ML-r²SCAN+rVV10 gives Al2SbIrCl6F6 [P21] (at 300 K) an isotopically pure lattice thermal conductivity of 0.66 W/(m K).